Estimates, from a fitted model

# ML-estimated thermal conductivity [W/(m K)]; ML-estimated Debye temperature θ_D [K]; ML-estimated Vickers hardness [GPa]; ML-estimated shear modulus [GPa]; ML-estimated enthalpy of formation [eV/atom]
BaBe2Bi2 = 3.86 211 2.29 27.7 -0.32
Au2Ba4Cl3F11 = 0.91 194 1.84 13.5 -2.75
Mg6Sn4SrZn = 2.22 299 3.11 30.4 -0.33
Dy3Na5PdS6Se2 = 1.28 259 2.36 23.8 -1.69
ClF12I = 0.75 175 0.89 5.6 -1.13
Ag3GeSi7 = 3.26 373 6.3 45.3 0.04
B4Cr3LaO12 = 5.8 611 13.8 73 -2.75
GeS5 = 2.47 206 0.93 8.9 -0.20
SrSb2 = 1.25 203 1.80 19.5 -0.70
CuISeO = 1.50 160 2.04 12.3 -0.43
Eu2Mn4Na9P3Sb4 = 1.47 229 2.23 19.5 -0.64
Cd3Si2S6 = 1.38 243 2.57 19.2 -0.78
AsSeTe = 1.10 174 0.87 13.7 -0.06
Ho3Nb0.85Cr0.15O7 = 0.99 430 9.4 78 -3.62
PrBSe3 = 1.26 231 2.71 22.1 -1.23
NiSbTe = 24.5 256 5.00 45.4 -0.28